## HgSn2NiIn2As5 (space group R3)
ML-r²SCAN results
modulus of elasticity in shear: 25 GPa